Surrogate-model predictions

At the ML-estimated r2SCAN+rVV10 level, the rutile-structured MgF2 (101)–TiAl (101) interface (remark: this method failed a lab check: a work of adhesion's change between two substrates) shows a work of separation of 0.64 J/m².
At the ML-estimated r2SCAN+rVV10 level, a cubic C (110)/cubic RbH (100) stack shows a work of separation of 0.5 J/m².
At the ML-estimated r2SCAN+rVV10 level, R32 Ni3Se2(10-11) on Fm-3m SnTe(100) (remark: this method failed a lab check: work of separation) shows a work of separation of 0.57 J/m².
At the ML-estimated r2SCAN+rVV10 level, a B27-TiB (210)/α2-Ti3Al (10-10) stack shows a work of separation of 4.2 J/m².
According to ML-estimated r2SCAN+rVV10, a cubic InAs (110)/rhombohedral B6As (10-11) stack has a work of separation of 1.97 J/m².
According to ML-estimated r2SCAN+rVV10, I4/m Ti4O5(101) on P63/mmc Hf2S(0001) has a work of separation of 3.29 J/m².
At the ML-estimated r2SCAN+rVV10 level, R-3m MoB2(10-14) on P63/mmc Re(0001) shows a work of separation of 4.41 J/m².
At the ML-estimated r2SCAN+rVV10 level, a L21 Co2MnAl (100)/cubic TaIr3 (111) stack shows a work of separation of 5.02 J/m².
At the ML-estimated r2SCAN+rVV10 level, a monoclinic TaSb2 (20-1)/α-CdP2 (100) stack (remark: this method failed a lab check: work of separation) shows a work of separation of 0.75 J/m².
According to ML-estimated r2SCAN+rVV10, Fd-3m LuRh2(100) on Pm-3m VIr3(100) has a work of separation of 5.29 J/m².
According to ML-estimated r2SCAN+rVV10, a hexagonal Mg (0001)/trigonal CaMg2Sb2 (0001) stack (remark: this method failed a lab check: work of separation) has a work of separation of 0.7 J/m².
At the ML-estimated r2SCAN+rVV10 level, Re(0001) on K-ended KMgF3(001) (cubic perovskite structure) (remark: this method failed a lab check: a work of adhesion's change between two substrates) shows a work of separation of 0.29 J/m².
At the ML-estimated r2SCAN+rVV10 level, an orthorhombic ZrGeTe4 (010)/perovskite CaSnO3 (001) stack shows a work of separation of 0.35 J/m².
At the ML-estimated r2SCAN+rVV10 level, a PbFCl-type CaHBr (001)/cubic LiCl (100) stack shows a work of separation of 0.19 J/m².
At the ML-estimated r2SCAN+rVV10 level, C2/m Ni3Sn4(20-1) on Fm-3m Al(110) shows a work of separation of 2.2 J/m².
According to ML-estimated r2SCAN+rVV10, a hexagonal FeSn (20-21)/hexagonal ZnO (10-10) stack (remark: this method failed a lab check: work of separation) has a work of separation of 1.1 J/m².